Estimates, from a fitted model

# ML-estimated Debye temperature Θ_D [K]; ML-estimated Hill shear modulus [GPa]
GaSbPd is 220 28.5
Ta4GeCo [P4/mcc, no. 124] is 335 113
Li2MnH6C4N4O3 [P-1, no. 2] is 332 11.7
Re0.9Li0.1 is 377 158
PtFeP is 303 64
LuAuAs2 is 202 35.1
Ni1.69Y0.31CrGa is 351 57
GeNa8S6 is 304 14.3
Pd7Pt [Fm-3m, no. 225] is 272 53
Ca2ZrN3 is 516 73
Sr2Y3(VO)2 is 284 36.4
AlTe3 [Cmcm, no. 63] is 161 11.7
VSiRu is 411 100
As3In [Pm-3n, no. 223] is 212 22.7
Ba0.105In0.3Sn0.245TeSb0.35 is 174 17.3
TmMo3Au9 is 206 48.6
YBiSSeO is 224 31.4
Ni7Sn3 is 322 57
YBe2O4 is 701 87
Tb3CoSbP3 is 324 55
SnSbAu is 178 24.3
CoGe2 is 397 68
GeSiDy is 325 48.1
Cs4Sn14Pd is 156 11.7